# Properties predicted by machine learning for materials that may not exist

formula & space group & theory & estimated bandgap [eV] \\
\hline
Sc12SeS2Br18 & P1 & ML-r2SCAN+rVV10 & 0.07 \\